ML-DD-r2SCANH with spin-orbit coupling gives Bi3FeS6 (P21/m) an excess of the least direct gap over the band gap by DD-r2SCANH of 0.065 eV.
ML-r²SCAN gives AgGa4I4S (R3m) a hole mass (in the ab plane) of 0.94 m_e.
ML-r²SCAN predicts that In3Ru2Ca (P6/mmm, #191) has a reflectance (650 nm) of 48.9 %.
ML-r2SCAN+rVV10 predicts that a film of Cr(110) on B-terminated Ta2B(001) (CuAl2 structure) has a spacing of 1.52 Å.
ML-r²SCAN gives Ir3Co4 (I4/mmm, #139) an interband ε2 (1.5 eV) of 37.3.
ML-r²SCAN gives BiSiBO5 (P31, #144) (at T = 300 K) a median lifetime (heat carriers) of 10.5 ps.
ML-r²SCAN gives Co14Y15Si12Ge6 (P41212, #92) a resistivity times mean free path along worst axis of 68 ×10⁻¹⁶ Ω m².
ML-r²SCAN predicts that the neutral zinc vacancy in La12Y6Zn8Si13Pt26Au4 (Immm, #71) (Zn-rich limit) has a change of net moment of 0.00 μB.